{"formula": "Ni3SnO2(GdO3)2", "sg": "C2/m", "xc": "ML-r²SCAN+U", "frequency of the highest phonon mode [cm^-1]": 691}
{"formula": "rhombohedral YKO2", "sg": "R-3m", "xc": "ML-r²SCAN+rVV10", "frequency of the highest phonon mode [cm^-1]": 544}
{"formula": "triclinic In2V7Li4O16", "sg": "P-1", "xc": "ML-r²SCAN+U", "frequency of the highest phonon mode [cm^-1]": 719}
{"formula": "monoclinic TiSr2Ba2O6", "sg": "C2", "xc": "ML-r2SCAN", "frequency of the highest phonon mode [cm^-1]": 681}
{"formula": "cubic Sn2Ca6O", "sg": "Fm-3m", "xc": "ML-r2SCAN", "frequency of the highest phonon mode [cm^-1]": 360}
{"formula": "monoclinic CrRh2SbO6", "sg": "C2/m", "xc": "ML-r²SCAN+U", "frequency of the highest phonon mode [cm^-1]": 705}
{"formula": "tetragonal thorium dioxide", "sg": "P42/nmc", "xc": "ML-r2SCAN", "frequency of the highest phonon mode [cm^-1]": 625}
{"formula": "rhombohedral ScGaF6", "sg": "R-3", "xc": "ML-r2SCAN", "frequency of the highest phonon mode [cm^-1]": 670}
{"formula": "tetragonal NiTc3Cr2Ce6", "sg": "P4/mmm", "xc": "ML-r2SCAN", "frequency of the highest phonon mode [cm^-1]": 193}
{"formula": "monoclinic barium carbonate", "sg": "C2/c", "xc": "ML-r2SCAN", "frequency of the highest phonon mode [cm^-1]": 1587}
{"formula": "monoclinic SnCrKS4", "sg": "Pm", "xc": "ML-r2SCAN", "frequency of the highest phonon mode [cm^-1]": 365}
{"formula": "cubic LaCoFeTi", "sg": "F-43m", "xc": "ML-r2SCAN", "frequency of the highest phonon mode [cm^-1]": 241}